Surrogate-model predictions for known or invented materials:

ML-r²SCAN predicts that tetragonal As1 Ga1 Si4 Te2 [I4̄] (temperature: 300) has a mean lattice thermal conductivity with one isotope of each element at 300 K by the Boltzmann equation in r2SCAN of 20.5 W/(m K).